# Properties predicted by machine learning for real and hypothetical materials

| Formula | Space group | Functional | Lowest plasma frequency [eV] |
|---|---|---|---|
| As₁₂Ca₅Eu₅Ge₄ | I4mm | ML-r²SCAN+rVV10 | 0.5 |